an ML model of the study of adsorption in HSE06 (starting from r2SCAN's structures) predicts that the (10-1) surface of Co2Te3 in P21/m has an adsorption energy of H by HSE06 of 0.22 eV. ML-r²SCAN gives amorphous Al62Zr28B10 oxide (remark: a learned potential made the glass) a static dielectric constant of 12.0.